## Zr12Se3N4O (#63)
ML-PBEsol results
ρ(300 K): 88 micro-ohm cm

## YCdZn (#189)
ML-r2SCAN results
ρ(300 K): 39.9 micro-ohm cm

## VCr2Ru5 (#42)
ML-r2SCAN results
ρ(300 K): 35.8 micro-ohm cm

## VW7 (P4/mmm)
ML-PBEsol results
ρ(300 K): 5.0 micro-ohm cm